Calculated results with some random noise added

monoclinic HfO2 in P21/c, N on O's site next to Sn on Hf's site
functional: approximate DFT-HSE06
remark: some electrons of N_O–Sn_Hf(-3) may be the host's own
binding energy (positive if they attract) (N_O(-1) + Sn_Hf(-2) → N_O–Sn_Hf(-3)): -0.76 eV